Estimates, from a fitted model

For each compound: ML-estimated heat of formation [eV/atom]; ML-estimated Youngs modulus [GPa]; ML-estimated thermal conductivity κ [W/(m K)]; ML-estimated volume per atom [Å³]; ML-estimated α_L [10⁻⁶/K]
Na2CoSnH2S5: -0.69, 30.6, 1.02, 20, 19
ErKRb2Cl6: -2.45, 23.1, 0.99, 33, 31
CdO2Sr: -2.21, 138, 4.08, 14.7, 14
DyCu0.94Ag0.06O2.968: -2.31, 165, 3.86, 11.9, 9
Se17B4: -0.13, 21.6, 2.30, 24, 25
Cs2TeO4: -1.65, 27.0, 1.21, 23, 28
Mn3Sc2F: -1.04, 146, 5.5, 15.2, 15
NdAgSi2O6: -2.90, 106, 1.37, 13.2, 9
AgPO2: -1.51, 45.5, 1.28, 14.0, 19
RbNa3Co2Os3Se11: -0.57, 31.8, 1.10, 24, 22
Pnma Sr5Sn4: -0.68, 47.8, 0.84, 35, 18
Cs2Se: -1.32, 15.3, 0.78, 44, 35
B6S: -0.42, 427, 66, 8.8, 5.8
Zn2Sm3: -0.31, 56, 7.3, 26, 15
Ti5Si: -0.36, 177, 9.6, 16.4, 9
P21/c CaP7: -0.37, 67, 4.17, 21, 11
Pnma EuTlO3: -2.17, 129, 3.32, 14.2, 9
Eu2Co3Ge6Rh2Ga: -0.58, 148, 7.9, 17.0, 12
Fm-3m CsSmH4: -0.52, 32.3, 2.13, 18.9, 20
CuMg: -0.10, 81, 195, 15.5, 24
K6Rb3TbZn3Cl18: -2.13, 21.0, 0.62, 29, 34
ZnAl: -0.06, 86, 142, 15.9, 23
AlYCo2: -0.40, 143, 15.4, 16.1, 12
Ag2S5: -0.04, 30.2, 0.75, 21, 18